{"compound": "MgNiAl4", "space_group": "Cmcm", "system": "(021) surface", "method": "ML-r2SCAN+rVV10", "vacuum work function [eV]": 4.01}
{"compound": "β-(AlxGa1−x)2O3 (x = 0.125)/β-Ga2O3, pseudomorphic on β-AlIn0.25Ga0.75O3(−201)", "method": "an ML model of a dielectric-dependent hybrid+SOC", "remark": "this method failed a lab check", "VBO (β-Al0.25Ga1.75O3 − β-Ga2O3) [eV]": -0.03}
{"compound": "monoclinic Rb3Gd2AsO7", "space_group": "Pm", "method": "ML-r2SCAN meta-GGA", "predicted bandgap energy [eV]": 2.75}
{"compound": "Ba2Ru3O8", "space_group": "Cmm2", "method": "ML-HSE06 hybrid DFT", "optical permittivity ε_opt": 6.14}